According to ML-r2SCAN, AlLu3O6 (P63/m) has a static dielectric constant of 12.

According to ML-r2SCAN, the (0001) surface of MoRhZn (P-3m1) has a work function Φ of 4.7 eV.

At the ML-r²SCAN+rVV10 level, non-crystalline AlBTaO<sub>x</sub> (Al:B:Ta = 46:43:11) (remark: a learned potential made the glass) shows an elastic modulus (E) of 88 GPa.

According to ML-r²SCAN with HSE06 band edges, the Al<sub>Ca</sub> defect in AlCa<sub>2</sub>NaSe<sub>4</sub> (#31) (remark: further charges may be stable) has a (0/−) charge transition level above the VBM of 2.8 eV.

According to ML-LAK, NaZn4P3 (P4/mmm) has a formation energy from the elements of -0.4 eV per atom.

At the ML-r2SCAN level, DyLuSn<sub>2</sub>Zn<sub>2</sub> (#156) shows a room-temperature resistivity of 22 μΩ-cm.

At the ML-r2SCAN level, Co<sub>6</sub>LiTi (#123) shows a bulk modulus of 153 GPa.

At the ML-r2SCAN level, crystalline Mo3Ti on amorphous HfO2 (remark: a learned potential made the glass; this method failed a lab check) shows a metal gate effective work function of 3.9 eV.

At the ML-r2SCAN level, GaK<sub>3</sub>Mo<sub>3</sub>O<sub>12</sub> (#29) shows a hole effective mass of 29 m₀.

At the ML-r2SCAN level, Sc<sub>3</sub>TiZn<sub>4</sub> (#123) shows a shear modulus of elasticity of 50 GPa.

At the ML-r2SCAN level, Ba<sub>2</sub>CrO<sub>6</sub>Ru (#164) shows an ion-clamped dielectric constant of 6.7.

According to ML-r²SCAN with hybrid band edges, 4H-SiC with an a-Dy<sub>0.7</sub>Al<sub>0.3</sub>O<sub>0.91</sub>N<sub>0.39</sub> overlayer (remark: a learned potential made the glass; this method failed a lab check; 4f levels left out) has a ΔE<sub>c</sub> (Dy<sub>0.7</sub>Al<sub>0.3</sub>O<sub>0.91</sub>N<sub>0.39</sub> relative to 4H-SiC) of 0.0 eV.